Surrogate-model predictions

ML-predicted r²SCAN+rVV10 gives P-62m Pd2Si(10-10) on Pnnm Pd2B(110) a work of separation of 2.93 J/m².
ML-predicted r²SCAN+rVV10 gives HfH₂(101) on a RuP₂(010) substrate (remark: this method failed a lab check: work of separation) a work of separation of 2.55 J/m².